{"compound": "junction between Zn₀.₅₆₂₅Cd₀.₄₃₇₅Se and Ge, coherently strained to (001)-oriented Ge", "method": "ML-HSE06 + SOC", "remark": "this method failed a lab check", "electron barrier from the first layer into the second [eV]": 0.2}
{"compound": "junction between In₀.₄₃₇₅Ga₀.₅₆₂₅As and In₀.₁₈₇₅Al₀.₈₁₂₅As₀.₄₃₇₅P₀.₅₆₂₅, coherently strained to (001)-oriented In₀.₂₅Al₀.₇₅As", "method": "ML-HSE06 + SOC", "remark": "this method failed a lab check", "electron barrier from the first layer into the second [eV]": 0.4}
{"compound": "junction between GaSb and In₀.₄₃₇₅Al₀.₁₂₅Ga₀.₄₃₇₅As, coherently strained to (110)-oriented GaSb", "method": "ML-HSE06 + SOC", "remark": "this method failed a lab check", "electron barrier from the first layer into the second [eV]": -0.9}
{"compound": "junction between Zn₀.₄₃₇₅Cd₀.₅₆₂₅Se and In₀.₄₃₇₅Al₀.₁₂₅Ga₀.₄₃₇₅As, coherently strained to (001)-oriented InAs", "method": "ML-HSE06 + SOC", "remark": "this method failed a lab check", "electron barrier from the first layer into the second [eV]": -0.2}
{"compound": "junction between In₀.₃₁₂₅Ga₀.₆₈₇₅As and GaAs₀.₉₃₇₅Sb₀.₀₆₂₅, coherently strained to (110)-oriented Sn", "method": "ML-HSE06 + SOC", "remark": "this method failed a lab check", "electron barrier from the first layer into the second [eV]": 0.1}
{"compound": "junction between In₀.₄₃₇₅Al₀.₁₈₇₅Ga₀.₃₇₅As and In₀.₂₅Al₀.₇₅As, coherently strained to (001)-oriented GaSb", "method": "ML-HSE06 + SOC", "remark": "this method failed a lab check", "electron barrier from the first layer into the second [eV]": 0.6}
{"compound": "junction between Ge₀.₉₀₆₂₅Sn₀.₀₉₃₇₅ and AlP, coherently strained to (001)-oriented GaAs", "method": "ML-HSE06 + SOC", "remark": "this method failed a lab check", "electron barrier from the first layer into the second [eV]": -0.4}
{"compound": "Al0.625Ga0.375As/Al0.9375Ga0.0625As0.9375Sb0.0625 on GaAs(110)", "method": "ML-HSE06 + SOC", "remark": "this method failed a lab check", "electron barrier from the first layer into the second [eV]": -0.2}